Predictions of a model fitted to DFT for materials that may not exist (not calculations)

[ML-r2SCAN meta-GGA] K2CuAs2O7 (P-421m): cohesive energy = 4.16 eV atom⁻¹
[ML-r2SCAN meta-GGA] Ca2Ni4SnAs3 (P-4m2): absorption cross section per unit volume of a small sphere in water from 700 to 1350 nm = 7.69 μm²/μm³
[ML-r²SCAN + spin-orbit coupling] C7H8La2O3 (P6_3, #173): electronic band gap at the r2SCAN+SOC level = 3.97 eV
[ML-r²SCAN+U] AlPtSbO6 (P-31c, #163), calculated at 300 K: thermal-conductivity-weighted median phonon lifetime = 25.6 ps
[ML-r²SCAN+rVV10 and r²SCAN] Ca4BiSbS (I4mm, #107): largest effective e31 of a substrate-clamped film = 0.221 C m⁻²
[ML-r²SCAN+rVV10] cubic TiC(100)/CrB-type TaB(010): Φ(TiC) − Φ(TaB) = 0.17 eV
[ML-r²SCAN+rVV10] Sr2PdIrGe2 (Ibam, #72): reflectance (λ = 633 nm) = 48.3 %
[ML-r2SCAN meta-GGA] Ta2CSb (R-3m, #166): optical dielectric constant (imaginary part, 633 nm) = 21.9